Estimates, from a fitted model

Columns: ML-estimated electron affinity [eV]; ML-estimated energy gap [eV]; ML-estimated formation enthalpy [eV/atom]; ML-estimated ε_∞
PdCs: 1.46 1.75 -0.08 6.3
Na<sub>8</sub>SN<sub>2</sub>: 1.81 1.51 -0.37 4.02
CdNdYbSe<sub>4</sub>: 4.48 1.77 -1.65 6.7
K<sub>3</sub>Cs<sub>9</sub>Sb<sub>4</sub>: 0.69 1.20 -0.55 6.5
ZnHg(OSiN)4: 3.69 3.69 -1.70 3.53
Cs<sub>2.97</sub>W<sub>0.03</sub>Sb: 0.57 1.34 -0.51 6.8
Ag<sub>3</sub>Cr<sub>2</sub>F<sub>9</sub>: 3.96 3.31 -2.21 2.68
EuBeSe2: 3.05 2.04 -1.59 5.9
Zn<sub>1.57</sub>Sn<sub>0.43</sub>N<sub>2</sub>: 4.13 1.45 -0.10 6.5
Cu<sub>2</sub>CaGeSe<sub>4</sub>: 3.81 1.82 -0.77 7.6
Ag<sub>2</sub>MgGeSe<sub>4</sub>: 4.78 1.85 -0.54 6.5
FeTmPSe<sub>3</sub>: 4.07 0.94 -1.00 8.8
PrGe6N9: 3.13 2.96 -0.40 5.1
CH6NGeBr3: 3.25 2.85 -0.43 3.23
AlSSeGa<sub>3</sub>NCl<sub>5</sub>: 3.42 3.62 -1.25 3.57
GeBi<sub>6</sub>Se<sub>10</sub>: 4.78 0.44 -0.31 22.3